| formula | symmetry | functional | remark | predicted band gap [eV] |
|---|---|---|---|---|
| NdTbGaFeO6 | P21 | ML-HSE06 | 4f levels left out | 3.82 |